# Estimates from a network trained on simulations for possibly hypothetical materials (not simulated directly)

Formula  Space group  System  Theory  Remark  Trap level Et − Ev (0/+1) [eV]
Ag2ScInO4  P-3m1  interstitial H  ML-HSE  further charges may be stable  2.1
monoclinic Al3Ga3Fe2N8  #12  vacancy on the gallium sublattice  ML-HSE  further charges may be stable  0.9
monoclinic B3AlN4  #6  vacancy on the nitrogen sublattice  ML-r²SCAN with HSE06 band edges  further charges may be stable  4.1
monoclinic ZnAu2F8  #14  substitutional magnesium on the zinc site  ML-r²SCAN with HSE06 band edges  further charges may be stable  0.6
tetragonal BeZnSi2P4  #82  vacancy on the phosphorus sublattice  ML-DD-RSH-CAM  further charges may be stable  0.9
AuGeAs  C2  O on As's site  ML-HSE  further charges may be stable  0.4
monoclinic Mg6SeS5  #12  substitutional chlorine on the sulfur site  ML-r²SCAN with HSE06 band edges  further charges may be stable  3.5
hexagonal RbMgF3  #194  substitutional strontium on the rubidium site  ML-r²SCAN with HSE06 band edges  further charges may be stable  8.2
monoclinic PdGeS3  #11  substitutional chlorine on the sulfur site  ML-r²SCAN+rVV10 with HSE06 band edges  further charges may be stable  1.3
tetragonal ZnSnP2  #122  substitutional gadolinium on the zinc site  ML-HSE  further charges may be stable; 4f levels left out  1.6
cubic Rb2AlBO4  #216  substitutional gadolinium on the aluminum site  ML-HSE  further charges may be stable; 4f levels left out  0.9
tetragonal AgMg2InS4  #121  substitutional dysprosium on the silver site  ML-HSE  further charges may be stable; 4f levels left out  2.5